Surrogate-model predictions

When Pm-3m HoHg(110) on I4/mmm La2O2Te(103) is calculated with ML-estimated r2SCAN+rVV10 (remark: this method failed a lab check: work of separation), the work of separation is 1.3 J/m².

We ran ML-estimated r2SCAN+rVV10 on Pnma TlAgTe(100) on R-3m RbHoS2(0001) and found that its work of separation is 0.56 J/m².

When hexagonal NbN(10-12) with an In(001) overlayer is calculated with ML-estimated r2SCAN+rVV10, the work of separation is 2.63 J/m².

When TiS2(0001) with a Co2FeAl(100) overlayer is calculated with ML-estimated r2SCAN+rVV10 (remark: this method failed a lab check: work of separation), the work of separation is 2.31 J/m².

When TiN(001) on B-ended ScB2(11−21) (aluminium diboride structure) is calculated with ML-estimated r2SCAN+rVV10 (remark: this method has passed no lab check, and failed one on pairs that react), the work of separation is 2.02 J/m².

We ran ML-estimated r2SCAN+rVV10 on Fm-3m Li2Se(111) on I222 Ag2BaSnSe4(010) and found that its work of separation is 0.28 J/m².

We ran ML-estimated r2SCAN+rVV10 on PtS2(0001) with a BaMg2Sb2(0001) overlayer and found that its work of separation is 0.56 J/m².

When Ca(111) on Si-ended Mo5Si3(110) (W5Si3 structure) is calculated with ML-estimated r2SCAN+rVV10 (remark: this method has passed no lab check, and failed one on pairs that react), the work of separation is 2.25 J/m².